compound; space group; functional; remark; result
Si₀.₅Al₀.₂₇Ba₀.₁₇Y₀.₀₆O₁.₆₆ glass; -; ML-r²SCAN+rVV10; a learned potential made the glass; Young's modulus E 69 GPa
amorphous SiO2/HfO2 with an oxide layer of 75% Pr and 25% Sr; -; ML-r²SCAN; "a learned potential made the glass; this method failed a lab check; the HfO2 is largely crystalline"; threshold voltage shift ΔVth -0.80 V
Ga6Ge3N2; I4/mmm; ML-r²SCAN; -; estimated energy band gap 0.0 eV
S₀.₅₉Ge₀.₃₁Sb₀.₁ glass; -; ML-r²SCAN+D3; a learned potential made the glass; estimated band gap excluding tail states 2.0 eV